Surrogate-model predictions for materials that may not exist:

[ML-HSE] Sn3(PO4)2 [P21/c], P vacancy (remark: further charges may be stable): transition level above valence band (0/-1) = 1.5 eV